C11H18N2O3S2 (P-1) was studied in ML-GW (G0W0 from r²SCAN), where its estimated E_gap equals 5.9 eV.